Output of a DFT surrogate for real and hypothetical materials (not calculations):

Formula & Functional & Remark & Material density [g/cc] \\
\hline
glassy arsenic-tellurium-selenium (16 at.% As, 26 at.% Te and 58 at.% Se) & ML-r²SCAN+rVV10 & a learned potential made the glass & 4.79 \\